Estimated by a model fitted to DFT

| formula | space group | case | theory | remark | result |
|---|---|---|---|---|---|
| β-Ga2O3 | C2/m | complex of the Mg-on-Ga substitution and the Cl_i defect at nearest-neighbour separation | surrogate HSE06 | shallow levels aren't counted | energy of the +1/0 transition above the valence band top 0.58 eV |
| β-Si3N4 | - | hafnium on the silicon site paired with a vacant nitrogen site | ML-estimated HSE06 | shallow levels aren't counted | ε(-2/-3) above the valence band maximum 5.2 eV |